To the reader: each result here is what a machine-learned model estimates the named functional would give, not a calculation or measurement. Some random noise has been added.

Modelling Ag(111) deposited over 8.6 atoms of N per square nanometre on rhombohedral perovskite-type LaAlO3(10-14) (remark: not checked against measurements) with ML-r2SCAN, one finds that the relaxed work of separation (impurity left on the energetically preferred surface) is 0.12 J/m2.
We consider Bi(0001) bonded to Mo-ended MoB2(0001) (rhombohedral MoB2 structure) with 12.7 atoms/nm² of N in between (remark: this method has passed no lab check, and failed one on pairs that react), for which the ML-r2SCAN+rVV10 relaxed work of separation (impurity left on the energetically preferred surface) is about 0.4 J/m2.
Here the film-substrate work of separation (including relaxation, with the impurity remaining on the surface where it is more stable) for Al2O3(0001) (corundum structure) coated with Pt(111), with N at a dose of 3.8e14 cm^-2 at the boundary (remark: not checked against measurements) is given by ML-r2SCAN as about 0.9 J/m².
The ML-r2SCAN functional places the work of separation (relaxed, with the impurity staying on whichever surface gives the lower energy) for Sn(100) on wurtzite-type GaN(10-10) with 1.2e15 F atoms per square centimetre trapped beneath the film (remark: not checked against measurements) at 1.4 J/m².
System: an overlayer of Pd(111) on X2 oxyorthosilicate-type Y2SiO5(001) with 13.5 atoms/nm² of Zr at the buried interface (remark: this method failed a lab check: a work of adhesion's change between two substrates); functional: ML-r2SCAN+rVV10; relaxed adhesion energy (work per area to split the interface, minimized over which surface keeps the impurity): 1.3 J/m².
